Machine-learning estimates, not calculations

Task: estimate the surrogate r2SCAN+rVV10 result for P4/mcc NbTe4(100) on Im-3m Ta(110).
Answer: work of separation 2.18 J/m2

Task: estimate the surrogate r2SCAN+rVV10 result for Fm-3m Co2FeAl(110) on P212121 Ag2GeO3(001) (remark: this method failed a lab check: work of separation).
Answer: work of separation 2.5 J/m2

Q: What does surrogate r2SCAN+rVV10 give for Pbcm PbO(100) on P21 Te2O5(001)?
A: The work of separation is 0.32 J/m2.

Task: estimate the surrogate r2SCAN+rVV10 result for tetragonal molybdenum disilicide (101) grown on phase III potassium nitrate (11-20) (remark: this method failed a lab check: work of separation).
Answer: work of separation 1.11 J/m2

Q: What does surrogate r2SCAN+rVV10 give for rhombohedral RbDyS2 (0001) grown on monoclinic arsenic telluride (100)?
A: The work of separation is 0.31 J/m2.

Task: estimate the surrogate r2SCAN+rVV10 result for P63/mmc Sm(0001) on Pm-3m TiRu(110).
Answer: work of separation 3.31 J/m2

Task: estimate the surrogate r2SCAN+rVV10 result for Pmn21 TaIrTe4(001) on P21/c Ba2Bi2O5(100) (remark: this method failed a lab check: work of separation).
Answer: work of separation 0.31 J/m2

Q: What does surrogate r2SCAN+rVV10 give for cubic titanium nitride (100) grown on cubic actinium dihydride (110)?
A: The work of separation is 1.21 J/m2.

Q: What does surrogate r2SCAN+rVV10 give for fcc lead (110) grown on cubic lutetium titanate (110) (remark: this method failed a lab check: work of separation)?
A: The work of separation is 0.56 J/m2.

Task: estimate the surrogate r2SCAN+rVV10 result for orthorhombic iron carbide (110) grown on hexagonal Ta4AlC3 (0001).
Answer: work of separation 4.6 J/m2

Task: estimate the surrogate r2SCAN+rVV10 result for P63mc CdBr2(0001) on C2/m MnPS3(001).
Answer: work of separation 0.2 J/m2

Task: estimate the surrogate r2SCAN+rVV10 result for P3112 V6C5(0001) on Fm-3m MgS(100) (remark: this method failed a lab check: work of separation).
Answer: work of separation 0.89 J/m2

Q: What does surrogate r2SCAN+rVV10 give for cubic lithium antimonide (100) grown on rock-salt sodium iodide (110)?
A: The work of separation is 0.41 J/m2.

Task: estimate the surrogate r2SCAN+rVV10 result for rhombohedral antimony (0001) grown on C15 ScNi2 (111).
Answer: work of separation 1.84 J/m2

Task: estimate the surrogate r2SCAN+rVV10 result for fcc palladium (110) grown on monoclinic SrBi2O4 (100) (remark: this method failed a lab check: work of separation).
Answer: work of separation 1.02 J/m2

Task: estimate the surrogate r2SCAN+rVV10 result for tetragonal magnesium hydride (101) grown on orthorhombic barium carbonate (100).
Answer: work of separation 0.77 J/m2

Q: What does surrogate r2SCAN+rVV10 give for C15 MgCu2 (111) grown on hexagonal tungsten diselenide (0001) (remark: this method failed a lab check: work of separation)?
A: The work of separation is 0.87 J/m2.

Task: estimate the surrogate r2SCAN+rVV10 result for I4/mcm Co2B(211) on Fm-3m KF(100) (remark: this method failed a lab check: work of separation).
Answer: work of separation 0.54 J/m2

Q: What does surrogate r2SCAN+rVV10 give for bcc tantalum (111) grown on A15 trichromium silicide (111)?
A: The work of separation is 5.29 J/m2.

Task: estimate the surrogate r2SCAN+rVV10 result for cubic YIr2 (111) grown on orthorhombic gadolinium aluminate (110) (remark: this method failed a lab check: work of separation).
Answer: work of separation 2.23 J/m2

Q: What does surrogate r2SCAN+rVV10 give for tetragonal strontium hydride chloride (001) grown on tetragonal magnesium fluoride (110)?
A: The work of separation is 0.32 J/m2.

Q: What does surrogate r2SCAN+rVV10 give for fluorite-type praseodymium dihydride (110) grown on cubic gallium arsenide (100) (remark: this method failed a lab check: work of separation)?
A: The work of separation is 1.63 J/m2.

Task: estimate the surrogate r2SCAN+rVV10 result for fcc aluminum (110) grown on palmierite-type strontium orthovanadate (0001) (remark: this method failed a lab check: work of separation).
Answer: work of separation 0.73 J/m2

Task: estimate the surrogate r2SCAN+rVV10 result for cubic PdCu3 (100) grown on tetragonal lanthanum oxychloride (001) (remark: this method failed a lab check: work of separation).
Answer: work of separation 0.52 J/m2